Machine-learning estimates, not calculations

When interstitial As next to interstitial Na in cubic BAs [F-43m] is calculated with surrogate HSE06 (remark: shallow levels aren't counted), the Ec − ε(+2/+1) is 1.75 eV.
We ran estimated HSE06 on the complex formed by a lithium-on-germanium substitution and a boron-on-silicon substitution (Li(Ge)–B(Si)) in zinc-blende SiGe (ordered alloy structure) (remark: shallow levels aren't counted) and found that its Ec − ε(-2/-3) is 0.06 eV.
We ran ML-estimated HSE06 on the complex formed by oxygen at an interstitial site and a gallium vacancy defect (O(i)–Vac(Ga)) in wurtzite gallium nitride (remark: shallow levels aren't counted) and found that its Ec − ε(0/-1) is 1.56 eV.
When the complex formed by lithium at an interstitial site and an iodine-on-oxygen substitution (Li(i)–I(O)) in anatase (titanium dioxide) is calculated with surrogate HSE06 (remark: shallow levels aren't counted), the Ec − ε(+6/+4) is 2.92 eV.
We ran ML-estimated HSE06 on the complex formed by hydrogen at an interstitial site and a sodium-on-germanium substitution (H(i)–Na(Ge)) in alpha-quartz germanium dioxide [P3121] (remark: shallow levels aren't counted) and found that its Ec − ε(-1/-2) is 2.78 eV.
When Be on Si's site next to Bi on C's site in 4H-SiC [P63mc] is calculated with surrogate HSE06 (remark: shallow levels aren't counted), the Ec − ε(0/-1) is 1.77 eV.
We ran surrogate HSE06 on Mo on Zn's site next to Sn on Zn's site in wurtzite ZnO [P63mc] (remark: shallow levels aren't counted) and found that its Ec − ε(+2/+1) is 0.37 eV.
When Ta on Zr's site next to W on Zr's site in monoclinic ZrO2 [P21/c] is calculated with surrogate HSE06 (remark: shallow levels aren't counted), the Ec − ε(+2/+1) is 1.87 eV.